Machine-learning estimates, not calculations

At the ML-estimated HSE06 level, a complex of O-site N and a vanadium interstitial defect in alpha-aluminium oxide (remark: shallow levels aren't counted) shows a charge-state transition level (2+/+) referenced to the VBM of 3.12 eV.
According to estimated HSE06, a complex of the F_O substitutional defect and Nb occupying one Mg site at nearest-neighbour separation in rock-salt MgO (remark: shallow levels aren't counted) has an energy of the 0/-1 transition above the valence band top of 6.52 eV.
According to ML-estimated HSE06, the In_Hf-K_Hf complex in monoclinic HfO2 (remark: shallow levels aren't counted) has an energy of the 0/-1 transition above the valence band top of 1.15 eV.
At the ML-estimated HSE06 level, a complex of Na in place of one Ce atom and a Sc_Ce substitution in ceria (CeO2) (remark: shallow levels aren't counted) shows a E(-2/-4) − E_VBM of 1.64 eV.
According to surrogate r2SCAN, Pt_i, q = +2 in zinc-blende ZnS has a rate-limiting migration barrier of 0.92 eV.
At the surrogate r2SCAN level, the interstitial Re atom with charge +2 in 3C-SiC shows a hopping barrier for long-range diffusion of 1.95 eV.
At the ML-HSE06 level, fluorine at an oxygen site paired with a nitrogen atom at an interstitial site in wurtzite ZnO shows a binding energy for F_O(+1) + N_i(+1) → F_O–N_i(+2) of -0.52 eV.
At the surrogate r2SCAN level, interstitial N atoms carrying total charge -1 in rhombohedral LaAlO3 shows a migration enthalpy of 1.39 eV.